Task: estimate the ML-r2SCAN+rVV10 result for the (100) surface of GaBr2Cl (Pnma).
Answer: E_vac − E_VBM 7.52 eV